According to ML-r²SCAN+rVV10, glassy ZnSiGeOx (Zn:Si:Ge = 60:29:11) (remark: a learned potential made the glass) has a formation energy of -2.10 eV per atom.

According to ML-r²SCAN+rVV10, glassy In–Ga–As–Se (21 at.% In, 19 at.% Ga, 45 at.% As and 15 at.% Se) (remark: a learned potential made the glass) has a formation energy of -0.28 eV per atom.

According to ML-r²SCAN+rVV10, glassy NbLaTiOx (Nb:La:Ti = 36:34:30) (remark: a learned potential made the glass) has a formation energy of -3.35 eV per atom.

At the ML-r²SCAN+rVV10 level, amorphous Au2Se96Te2 (remark: a learned potential made the glass) shows a formation energy of 0.10 eV per atom.

According to ML-r²SCAN+rVV10, glassy AlNbTiOx (Al:Nb:Ti = 66:17:17) (remark: a learned potential made the glass) has a formation energy of -3.16 eV per atom.

According to ML-r²SCAN+rVV10, glassy Ag–Ge–Te–Se (10 at.% Ag, 47 at.% Ge, 37 at.% Te and 6 at.% Se) (remark: a learned potential made the glass) has a formation energy of 0.07 eV per atom.

At the ML-r²SCAN+rVV10 level, amorphous Si45Ge8Se47 (remark: a learned potential made the glass) shows a formation energy of -0.19 eV per atom.

According to ML-r²SCAN+rVV10, glassy SrHfOx (Sr:Hf = 56:44) (remark: a learned potential made the glass) has a formation energy of -3.47 eV per atom.

At the ML-r²SCAN+rVV10 level, glassy B–Se–S (18 at.% B, 76 at.% Se and 6 at.% S) (remark: a learned potential made the glass) shows a formation energy of -0.13 eV per atom.

At the ML-r²SCAN+rVV10 level, glassy SiBBaOx (Si:B:Ba = 73:23:4) (remark: a learned potential made the glass) shows a formation energy of -2.90 eV per atom.

According to ML-DFT (r2SCAN), melt-quenched amorphous Mo–Ta (94 at.% Mo and 6 at.% Ta) (remark: a learned potential made the glass) has a formation energy of 0.32 eV per atom.

At the ML-r²SCAN+rVV10 level, glassy Zr–Ga–Ni–Si (32 at.% Zr, 23 at.% Ga, 4 at.% Ni and 41 at.% Si, ρ = 2.195 g/cm³) (remark: a learned potential made the glass) shows a formation energy of -0.34 eV per atom.